Estimates, from a fitted model

Columns: ML-estimated E_g [eV]; ML-estimated melting point [K]; ML-estimated formation enthalpy [eV/atom]; ML-estimated bulk modulus [GPa]; ML-estimated average atomic volume [Å³]
Li0.0002Cu0.0098Bi2S3 = 1.23, 1039, -0.30, 37.0, 25
LiCaP = 2.27, 1635, -1.2, 51, 19.5
Li10Al2Te6Pb3O26 = 3.67, 1215, -1.8, 82, 11.6
Ga0.12Al1.88TeO6 = 4.82, 1711, -2.4, 228, 9.6
Tb2IrMgO6 = 0.83, 1929, -2.8, 175, 11.6
Dy0.1Sm0.9Cu3S3 = 1.66, 1431, -1.0, 78, 17.8
Mg0.31Cd0.69S = 3.16, 1551, -1.0, 59, 24
Ca0.99Sr0.01TiN2 = 1.67, 2052, -1.6, 120, 13.5